Estimates for ideal, clean interfaces

ML-predicted r2SCAN+rVV10 predicts that a film of Ir(001) on MoB2(10−14) (rhombohedral MoB2 structure) (remark: this method has passed no lab check, and failed one on pairs that react) has a separation work of 4.92 J/m².
ML-predicted r2SCAN+rVV10 gives trigonal SnSe2(0001) on top of InSe(0001) [P6_3/mmc] an ideal work of separation (W_sep) of 0.27 J/m².